Estimates for ideal, clean interfaces

Within ML-estimated r2SCAN+rVV10, body-centered cubic W (111) on BaAgP (0001) (remark: this method failed a lab check: work of separation) is found to have a work of separation per unit area of 0.96 J m-2.

Mo2C (010) on SrAg5 (11-21) was studied in ML-estimated r2SCAN+rVV10, where its work of separation per unit area equals 2.6 J m-2.

Within ML-estimated r2SCAN+rVV10, CaGa2As2 (10-14) on SrSi6N8 (010) is found to have a work of separation per unit area of 1.08 J m-2.

4H SiC (11-20) on InNbO4 (010) was studied in ML-estimated r2SCAN+rVV10, where its work of separation per unit area equals 3.25 J m-2.

Within ML-estimated r2SCAN+rVV10, P42/nmc HfO2(001) on P4/nmm SrHCl(001) is found to have a work of separation per unit area of 0.31 J m-2.

Within ML-estimated r2SCAN+rVV10, K(110) on NbC(110) (rock salt structure) (remark: this method has passed no lab check, and failed one on pairs that react) is found to have an interface separation energy of 1.15 J m-2.

Within ML-estimated r2SCAN+rVV10, P63/mmc Ti2GaN(0001) on Fd-3m LuIr2(110) is found to have a work of separation per unit area of 5.28 J m-2.

Fm-3m LaTe(100) on Pnnm OsSb2(101) was studied in ML-estimated r2SCAN+rVV10 (remark: this method failed a lab check: work of separation), where its work of separation per unit area equals 1.82 J m-2.